Approximate values from a learned model for possibly hypothetical materials (not first-principles results):

[ML-r2SCAN+rVV10 with HSE06 band edges] P63/mmc Ti2AlC (0001) deposited on Pnma Sb2S3 (101), coincidence cell 2 (remark: this method failed a lab check): barrier height Φ_Bn = 0.93 eV
[ML-r2SCAN+rVV10] CuAu (101) on HfSiO4 (100) (remark: this method failed a lab check): ideal work of separation (W_sep) = 0.75 J m⁻²
[an ML model of a dielectric-dependent hybrid + spin-orbit coupling] La0.5Bi0.5AlO3/BiGaO3 on SrTiO3(001) (remark: this method failed a lab check): CBM of BiGaO3 relative to La0.5Bi0.5AlO3 = -0.27 eV
[ML-r2SCAN] (11-20)-oriented SrPd2Pt3 surface (space group No. 191): surface energy γ = 1.60 J m⁻²
[ML-r2SCAN+rVV10 with HSE06 band edges] Al3Sc (111) on MgWO4 (010): barrier height Φ_Bn = 0.46 eV
[ML-r2SCAN] CoGaGe (space group F-43m): formation energy from the elements = -0.04 eV atom⁻¹
[ML-HSE06 + spin-orbit coupling] InGaAs (93.75% In)–AlAsSb (87.5% Sb) heterointerface on InAs(001) (remark: this method failed a lab check): VBM of In0.9375Ga0.0625As relative to AlAs0.125Sb0.875 = -0.13 eV
[ML-r2SCAN] KZn2GaCuSbTe6 (space group No. 81), at 300 K: isotopically pure lattice thermal conductivity = 0.87 W/(m K)